Estimates from a network trained on simulations for known or invented materials:

At the ML-DFT (r2SCAN) level, an ordered Na0.5Li1.5Se(01-11) slab (space group P-3m1) shows a surface energy γ of 0.36 J/m^2.
At the ML-DFT (r2SCAN) level, a cubic GaMo4S8(110) slab shows a surface energy γ of 0.67 J/m^2.